Values estimated by a neural network:

ML-r2SCAN predicts that amorphous Y47Ge41Sc12 oxynitride with 23% N (remark: a learned potential made the glass) has a form. energy of -2.6 eV per atom.

ML-r2SCAN predicts that Sc42CuNi3Pd7Rh16 (P3m1) has a formation energy from the elements of -0.7 eV per atom.